Estimates, from a fitted model

Columns: ML-estimated Debye θ [K]; ML-estimated thermal conductivity [W/(m K)]; ML-estimated highest phonon frequency [cm⁻¹]
MgZrO3 (magnesium zirconium oxide), 624, 7.3, 702
ReI4, 107, 1.0, 225
CaOZr (Im-3m, cubic), 409, 16, 407
YZr4C4, 600, 24, 609
Sb4Co2O, 280, 2.3, 394
Y0.25Sc0.75B2Ru3, 439, 18, 636
KS2 (potassium sulfide), 213, 1.3, 516
Mg2CuSi2Rh5, 398, 43, 420
Rb7Pt2Br11 (rubidium platinum bromide), 124, 0.52, 207
Pr3SiP3Os2, 302, 6.8, 431
CaCr2As2, 274, 18, 278
Eu(GaZn)2, 264, 28, 206
Ho5IrGe3, 274, 3.2, 214
LaNi4P12 (lanthanum nickel phosphide), 540, 7.9, 460
KCo2P2 (potassium cobalt phosphide), 342, 19, 433
NiSnCl6, 209, 1.4, 348
intermetallic Ir2Rh, 439, 140, 216
NaSrGaSe3 (sodium strontium gallium selenide), 214, 1.1, 273
Ti2AlC0.1N0.9, 734, 29, 610
intermetallic CdRh7, 426, 90, 251
AuRh2, 307, 58, 218
Ti4Ir2S (titanium iridium sulfide), 346, 3.8, 416
intermetallic LuV6Pb6 (P6/mmm, hexagonal), 280, 2.4, 280
intermetallic Tb3Mg2 (P63/mmc, hexagonal), 202, 9, 204
Bi2Te0.7S0.3, 146, 0.59, 176
intermetallic Tb0.4Ce0.6RhIn5, 232, 35, 203
Eu2Ge2O7, 386, 4.4, 849
Na2CdGe, 223, 1.4, 221
HoNiH3, 425, 26, 1222
intermetallic SrGa4Ir (P6/mmm, hexagonal), 293, 18, 244
Na3SBr, 288, 2.1, 241
K3Sb2Ni3, 194, 5.8, 316